ML-r2SCAN+rVV10 gives InBe2LiTe4 (I-4, no. 82) (T/K = 300) an isotopically pure lattice thermal conductivity of 9.7 W/mK.
ML-r2SCAN+rVV10 predicts that Cu2HfSe3 (Cc) (at 300 K) has an isotopically pure lattice thermal conductivity of 1.34 W/mK.
ML-r2SCAN+rVV10 gives Mg3B6C8 (P2_1/c, no. 14) (temperature: 300) a directionally averaged lattice thermal conductivity κl at 300 K for a monoisotopic composition (Peierls–Boltzmann equation, r2SCAN) of 27.0 W/mK.
ML-r2SCAN+rVV10 gives Y4TlRb2CsTe8 (C2/m, no. 12) (temperature: 300) a directionally averaged lattice thermal conductivity κl at 300 K for a monoisotopic composition (Peierls–Boltzmann equation, r2SCAN) of 0.87 W/mK.
ML-r2SCAN+D4 gives Na2SeS (P-6m2) a directionally averaged lattice thermal conductivity κl at 300 K for a monoisotopic composition (Peierls–Boltzmann equation, r2SCAN) of 1.77 W/mK.
ML-DFT-r2SCAN gives ZnCdMg6O8 (P4/mmm, no. 123) a directionally averaged lattice thermal conductivity κl at 300 K for a monoisotopic composition (Peierls–Boltzmann equation, r2SCAN) of 11.0 W/mK.
ML-DFT-r2SCAN gives Ni2Tl4YF15 (P1, no. 1) (temperature: 300) a directionally averaged lattice thermal conductivity κl at 300 K for a monoisotopic composition (Peierls–Boltzmann equation, r2SCAN) of 0.67 W/mK.
ML-r2SCAN+rVV10 predicts that Bi4SiTe7 (P-3m1, no. 164) (T/K = 300) has an isotopically pure lattice thermal conductivity of 1.04 W/mK.
ML-r2SCAN+U gives AgMgTaF6 (C2/c) (at 300 K) an isotopically pure lattice thermal conductivity of 0.97 W/mK.
ML-DFT-r2SCAN predicts that BaH2P2O7 (C2/c) (at 300 K) has an isotopically pure lattice thermal conductivity of 1.84 W/mK.
ML-DFT-r2SCAN predicts that ZnZrO3 (zinc zirconate) (R3c, no. 161) (T/K = 300) has an isotopically pure lattice thermal conductivity of 4.5 W/mK.
ML-r2SCAN+rVV10 predicts that Bi2Ba3 (I-42d, no. 122) has a directionally averaged lattice thermal conductivity κl at 300 K for a monoisotopic composition (Peierls–Boltzmann equation, r2SCAN) of 0.73 W/mK.